Rough figures, taken from calculations and perturbed at random

[approximate HSE06 hybrid DFT] monoclinic hafnium(IV) oxide, Lu_Hf-Zr_Hf: (0/+1) thermodynamic transition level above the valence band edge = 0.67 eV